crystal  method  remark  eWF [eV]
Re3Os/amorphous Al2O3 interface  ML-DFT (r2SCAN)  a learned potential made the glass; this method failed a lab check  4.38
crystalline W3ZrN4/amorphous HfO2 interface  ML-DFT (r2SCAN)  a learned potential made the glass; this method failed a lab check  4.43
Pt3Ni/amorphous Al2O3 interface, with 7 interfacial O atoms per nm²  ML-DFT (r2SCAN)  a learned potential made the glass; this method failed a lab check  6.47
BiZn on amorphous HfO2  ML-DFT (r2SCAN)  a learned potential made the glass; this method failed a lab check  4.09